Estimated by a model fitted to DFT

polar orthorhombic HfO₂ [Pca2₁], Ca_{Hf}-Sn_{Hf} complex / ML-estimated HSE06 / complex binding energy (positive means attraction) for Ca_{Hf}[0] + Sn_{Hf}[0] → (Ca_{Hf}–Sn_{Hf})[0]: 0.37 eV